Within ML-PBEsol with spin–orbit coupling, Pd2Rh (space group Fm-3m) is found to have a bulk resistivity at room temperature of 8.7 micro-ohm cm.
Within ML-PBEsol with spin–orbit coupling, Pt2Ir2GaMnSe11 (space group P2/m) is found to have a bulk resistivity at room temperature of 102 micro-ohm cm.
MgCr2 (space group Fd-3m) was studied in ML-GGA-PBEsol, where its bulk resistivity at room temperature equals 53 micro-ohm cm.
Zn3Au9Y (space group C2/m) was studied in ML-r²SCAN, where its bulk resistivity at room temperature equals 19.9 micro-ohm cm.